Estimates, from a fitted model

The ML-estimated band gap characteristic of Li2Zn0.95Hg0.05GeS4 is 2.9 electron volts. In what follows, the ML-estimated band gap of Rb0.5K0.5Br is taken as 6.5 eV.